Compound & Space group & Case & Theory & E$_{vac}$ − E$_{F}$ [eV] \\
\hline
Ti$_{8}$AlC$_{4}$ & No. 194 & (10-10) surface plane & ML-r²SCAN & 3.9 \\